Surrogate-model predictions

Compound  Theory  Work of separation W_sep [J/m²]
SrPd5(10-10)/Ta(110)  estimated r²SCAN+rVV10  4.74
ZrSi(010)/PtIn2(111)  estimated r²SCAN+rVV10  1.75